formula & space group & system & method & remark & VBM depth below vacuum [eV] \\
\hline
Cs$_3$Ca$_2$CdF$_9$ & P$\bar{3}$m1, #164 & (0001)-oriented surface & ML-r²SCAN & - & 6.63 \\
ErScSeS$_2$ & Pnma, #62 & (101)-oriented surface & ML-r2SCAN+rVV10 & 4f levels left out & 6.01 \\
Ba3Ir2O9 & P63/mmc & (20-21) surface & ML-r²SCAN & - & 5.01 \\
C22H40N4 & P-1 & (100) surface & ML-r2SCAN+rVV10 & - & 4.12 \\
BiPdSbO$_6$ & P312, #149 & (2$\bar{1}$$\bar{1}$2)-oriented surface & ML-r²SCAN & - & 6.38 \\
Ga$_2$GeO$_5$ & P2$_1$/c, #14 & (110)-oriented surface & ML-r2SCAN+rVV10 & - & 7.97 \\
CaCoO$_2$ & P4/nmm, #129 & (102)-oriented surface & ML-r²SCAN & - & 3.32 \\
MnBeSeS & P4, #75 & (132)-oriented surface & ML-r²SCAN & - & 5.96 \\